Surrogate-model predictions

compound & method & remark & work of separation [J/m²] \\
\hline
Pm-3m NiAl(110) on Fm-3m Co2FeGa(100) & ML-predicted r2SCAN+rVV10 & - & 3.55 \\
C2/c Pd5B2(100) on Fm-3m Fe3Si(110) & ML-predicted r2SCAN+rVV10 & - & 3.45 \\
Cu(111) [Fm-3m]/MgCl$_{2}$(0001) [P-3m1] interface & ML-predicted r2SCAN+rVV10 & this method failed a lab check: work of separation & 0.24 \\
IrF$_{3}$(0001) [R-3c]/SnSe$_{2}$(0001) [P-3m1] interface & ML-predicted r2SCAN+rVV10 & - & 1.16 \\
Co(0001) [P6$_{3}$/mmc]/YNiSb(100) [F-43m] interface & ML-predicted r2SCAN+rVV10 & this method failed a lab check: work of separation & 2.28 \\
I4/mmm TiAl3(112) on I4/mmm NbPd3(001) & ML-predicted r2SCAN+rVV10 & - & 4.15 \\
Cu$_{3}$Ge(001) [Pmmn]/LaZn$_{5}$(10-10) [P6/mmm] interface & ML-predicted r2SCAN+rVV10 & - & 2.93 \\
I-42d SiO2(110) on Cmmm CdUO4(010) & ML-predicted r2SCAN+rVV10 & - & 1.93 \\
LiTl(100) [Pm-3m]/CsPbF$_{3}$(100) [Pm-3m] interface & ML-predicted r2SCAN+rVV10 & this method failed a lab check: work of separation & 0.97 \\
Co$_{2}$FeAl(100) [Fm-3m]/Sr$_{3}$V$_{2}$O$_{8}$(0001) [R-3m] interface & ML-predicted r2SCAN+rVV10 & this method failed a lab check: work of separation & 0.9 \\
CoSn(20-21) [P6/mmm]/HfC(100) [Fm-3m] interface & ML-predicted r2SCAN+rVV10 & - & 2.02 \\
Ce(001)/FeB-type HfSi(111) stack & ML-predicted r2SCAN+rVV10 & this method has passed no lab check, and failed one on pairs that react & 2.68 \\
Y$_{2}$C(0001) [R-3m]/Sc$_{2}$S$_{3}$(001) [Fddd] interface & ML-predicted r2SCAN+rVV10 & this method failed a lab check: work of separation & 1.61 \\
P-62m TaN(11-20) on F-43m InAs(100) & ML-predicted r2SCAN+rVV10 & this method failed a lab check: work of separation & 0.83 \\
HfB$_{2}$(10-11) [P6/mmm]/HfC(100) [Fm-3m] interface & ML-predicted r2SCAN+rVV10 & - & 2.61 \\
Mo$_{5}$Si$_{3}$(110) [I4/mcm]/NaCl(110) [Fm-3m] interface & ML-predicted r2SCAN+rVV10 & this method failed a lab check: work of separation & 0.68 \\
MnBi(10-10) [P6$_{3}$/mmc]/SrMg$_{2}$N$_{2}$(10-11) [P-3m1] interface & ML-predicted r2SCAN+rVV10 & this method failed a lab check: work of separation & 0.74 \\
Rh$_{2}$P(110) [Fm-3m]/Li(110) [Im-3m] interface & ML-predicted r2SCAN+rVV10 & - & 2.6 \\
Pb(100) [Fm-3m]/AgYTe$_{2}$(001) [P-42$_{1}$m] interface & ML-predicted r2SCAN+rVV10 & this method failed a lab check: work of separation & 0.46 \\
F-43m ZnSe(110) on F-43m DyNiSb(110) & ML-predicted r2SCAN+rVV10 & - & 1.03 \\
Ir(111)/rock salt-type VC(110) stack & ML-predicted r2SCAN+rVV10 & this method has passed no lab check, and failed one on pairs that react & 5.15 \\
WC(10-10) [P-6m2]/BaPd(010) [Cmcm] interface & ML-predicted r2SCAN+rVV10 & - & 1.97 \\
Mo$_{3}$Ge(111) [Pm-3n]/CaCrO$_{4}$(100) [I4$_{1}$/amd] interface & ML-predicted r2SCAN+rVV10 & this method failed a lab check: work of separation & 2.24 \\
Pm-3m PrHg(110) on R-3c PrAlO3(10-14) & ML-predicted r2SCAN+rVV10 & this method failed a lab check: work of separation & 1.34 \\